Rough figures, taken from calculations and perturbed at random.

System: Be on Si's site next to interstitial F in 4H-SiC (P63mc) (remark: Be_Si–F_i can rearrange into a lower defect); functional: approximate HSE06; metastable (2-/3-) charge transition level below the CBM: about 0.57 eV.
Approximate HSE06 puts the metastable (3-/4-) charge transition level below the CBM for a defect pair of a Sr dopant on a Hf site and a Ca dopant on a Hf site in monoclinic HfO$_2$ at 3.1 eV.
Using approximate HSE06, we find that the metastable (5+/4+) charge transition level below the CBM for a defect pair of a W dopant on a Hf site and a N dopant on an O site in HfZrO$_4$ (Pc, compositionally ordered alloy) (remark: N_O–W_Hf(+5) may not be converged; a level of N_O–W_Hf may be missing) is about 3.99 eV.
Estimated metastable (2+/+) charge transition level below the CBM for O vacancy in wurtzite ZnO (P63mc) (approximate HSE06): about 0.87 eV.
